| compound | space group | functional | predicted band gap [eV] |
|---|---|---|---|
| YSc5O6 | C2/m | ML-HSE06 | 0.00 |
| ScO3 | P2_1/c | ML-HSE06+D3 | 4.24 |
| K2Pd2V2OS7 | P2_1 | an ML model of an optimally tuned hybrid with spin-orbit coupling | 2.66 |
| HfPtO4 | P2/c | ML-HSE06+D3 | 3.07 |
| RbCaNbS4 | P2_1/m | ML-HSE06 | 3.05 |
| Na2MgSn2F8 | C2 | ML-HSE06 | 4.68 |
| Bi2Si2O7 | Pnma | ML-HSE06 | 4.15 |
| Tl3Mg2F7 | I4/mmm | ML-HSE06 | 4.80 |